These calculated values have been blurred a little, so none is exact.

For Pt migration by the vacancy mechanism in Rh (Fm-3m, fcc, on Rh's site, paired with a vacancy of Rh), we find the approximate r²SCAN activation energy of the diffusion coefficient to be 3.67 eV.
The activation energy of the diffusion coefficient obtained with approximate r²SCAN for migration of the Zn(W)–V(W) pair in bcc wolfram is 5.46 eV.
The short answer is that the approximate r²SCAN activation energy of the diffusion coefficient for migration of the Re(Al)–V(Al) pair in fcc aluminium (remark: The lowest form has the vacancy as far from the guest as the definition allows, so they may repel, and be kept together only by the definition) is about 3.2 eV.
We report the approximate r²SCAN activation energy of the diffusion coefficient for Ag migration by the vacancy mechanism in Ta (Im-3m, bcc, on Ta's site, paired with a vacancy of Ta) as 4.31 eV.
Checked the approximate r²SCAN activation energy of the diffusion coefficient for migration of the Ta(Co)–V(Co) pair in hcp cobalt metal and got 2.85 eV.
Approximate r²SCAN predicts the activation energy of the diffusion coefficient for Mg migration by the vacancy mechanism in Ir (Fm-3m, fcc, on Ir's site, paired with a vacancy of Ir) to be about 4.50 eV.
Entry for migration of the Ni(Pt)–V(Pt) pair in fcc platinum: approximate r²SCAN activation energy of the diffusion coefficient = 1.6 eV.
Modelling migration of the Mg(Ir)–V(Ir) pair in fcc iridium with approximate r²SCAN, one finds that the activation energy of the diffusion coefficient is about 4.2 eV.
Using approximate r²SCAN, we find that the activation energy of the diffusion coefficient for migration of the In(Ta)–V(Ta) pair in bcc tantalum metal is 3.72 eV.
At the approximate r²SCAN level, the activation energy of the diffusion coefficient for migration of the Nb(Co)–V(Co) pair in hcp cobalt metal is 2.70 eV.
Approximate r²SCAN predicts the activation energy of the diffusion coefficient for migration of the W(Co)–V(Co) pair in hcp cobalt metal to be 2.61 eV.
In the approximate r²SCAN description of migration of the Ni(Ag)–V(Ag) pair in fcc elemental silver, the activation energy of the diffusion coefficient is 1.55 eV.
The approximate r²SCAN result for the activation energy of the diffusion coefficient of migration of the Al(Ag)–V(Ag) pair in fcc elemental silver is about 0.9 eV.
Going by approximate r²SCAN, the activation energy of the diffusion coefficient for migration of the Pt(Au)–V(Au) pair in fcc gold should be 1.9 eV.
For migration of the Ga(Ag)–V(Ag) pair in fcc elemental silver, we find the approximate r²SCAN activation energy of the diffusion coefficient to be 1.49 eV.
